ML-r²SCAN with HSE06 band edges gives Dy_{Mg} in Mg2HfO4 (space group C2/m) (in the growth that favours it most) (remark: further charges may be stable) a defect formation enthalpy with the Fermi energy at midgap of -0.6 eV.
ML-r²SCAN predicts that NiGe in contact with AlGaSb2(001) has an interface energy of 0.9 J/m².
an ML model of the study of a defect (r²SCAN, against HSE06's band edges) predicts that Cl_{i} in Ge3SiO8 (space group P3221) (remark: further charges may be stable) has an energy of formation of the defect with the Fermi energy at the gap centre, in the growth limit that favours it of 2.8 eV.
ML-r²SCAN predicts that Sc3Ni6Pb5 (space group Immm) has a shear modulus G of 30 GPa.
ML-r²SCAN gives X1-thulium oxyorthosilicate(10-1) (from the bulk band edges) (remark: 4f levels left out) an IP of 7.1 eV.
ML-r²SCAN+rVV10 gives a-Al2O3-MgO-B2O3-SiO2 (molar ratio 30.1:58.9:6.8:4.1) (remark: a learned potential made the glass) a ρ of 2.9 g/cm³.
ML-r²SCAN+rVV10 predicts that the interface between TiAl(101) and NbO(110) (remark: this method failed a lab check) has a work of interfacial separation per unit area of 3.3 J/m².
ML-r²SCAN+rVV10 gives C4H5CuO2 (space group C2/c) an estimated E_g of 2.0 eV.
ML-r²SCAN+rVV10 with HSE06 band edges gives F_{S} in AgCd2InS4 (space group I-42m) (in the growth that favours it most) (remark: further charges may be stable) a defect formation enthalpy with the Fermi energy at midgap of 1.0 eV.
ML-r²SCAN+rVV10 gives the TiSi(001) (Pnma)/Sr2TiO4(001) (I4/mmm) interface, coincidence cell 2 (remark: this method failed a lab check) an interface separation energy of 1.3 J/m².
ML-HSE06 + SOC predicts that an In0.5625Ga0.4375As/ZnSe heterostructure, coherently strained to (001)-oriented InP (remark: this method failed a lab check) has a CBO (ZnSe − In0.5625Ga0.4375As) of 0.6 eV.
ML-r²SCAN+rVV10 with HSE06 band edges predicts that single-layer h-BN supported on Sn(101) (remark: this method failed a lab check) has an n-type Schottky barrier height of 2.8 eV.